1. tetragonal SrCu6Sn2 (P4/mmm, No. 123): ML-r²SCAN DOS at the Fermi level 0.303 per eV per atom
2. orthorhombic Sr3Mg2Mn5Te6Se4 (Pnma, No. 62): ML-r2SCAN+rVV10 maximum local moment m_max 4.3 μB